# Learned estimates of DFT results for materials that may not exist

Mn₂Co₅Ir₁₃ [Cm]
functional: ML-GGA-PBEsol
bulk modulus: 320 GPa

Si₇CuP₂ [I4/mmm]
functional: ML-r²SCAN
bulk modulus: 98 GPa

CuIn₂PbO₆ [Cm]
functional: ML-r²SCAN
bulk modulus: 137 GPa

CaRh₄Si₆ [I4̄2m]
functional: ML-r²SCAN
bulk modulus: 161 GPa

Y₂Hf₂Ti₆ZnCu₂ [Immm]
functional: ML-r²SCAN+rVV10
bulk modulus: 97 GPa

Ba2Zn4Cr2Si5Ge [Amm2]
functional: ML-r²SCAN
bulk modulus: 68 GPa

TiV₂O₇ [C2]
functional: ML-r²SCAN+rVV10
bulk modulus: 89 GPa

Se3In2S2 [R-3m]
functional: ML-r²SCAN
bulk modulus: 22.8 GPa